Machine-learning estimates, not calculations

With ML-r2SCAN+rVV10, we obtain for a tetragonal PdHg(101)/tetragonal Nb3Si(110) junction an ideal work of separation of 3.35 J m⁻².
With ML-r2SCAN+rVV10, we obtain for a β-Mo2N(101)/marcasite-type CuSe2(101) junction an ideal work of separation of 3.7 J m⁻².
Calculations on a C15 NdMg2(100)/cubic BaO(100) junction with ML-r2SCAN+rVV10 (remark: this method failed a lab check: work of separation) yield an ideal work of separation of 1.08 J m⁻².
Calculations on Fd-3m LuRh2(110) on F-43m InP(110) with ML-r2SCAN+rVV10 (remark: this method failed a lab check: work of separation) yield an ideal work of separation of 2.89 J m⁻².
With ML-r2SCAN+rVV10, we obtain for a D022 NbGa3(101)/orthorhombic BeSiN2(100) junction (remark: this method failed a lab check: work of separation) an ideal work of separation of 2.06 J m⁻².
Calculations on Cmcm ScGe2(010) on I4/mcm Ir3Si(101) with ML-r2SCAN+rVV10 yield an ideal work of separation of 3.77 J m⁻².
Calculations on a cubic YZn(110)/orthorhombic HfSi(210) junction with ML-r2SCAN+rVV10 yield an ideal work of separation of 2.51 J m⁻².
With ML-r2SCAN+rVV10, we obtain for an orthorhombic Ba2ZnSb2(110)/rhombohedral LiCoO2(0001) junction an ideal work of separation of 1.04 J m⁻².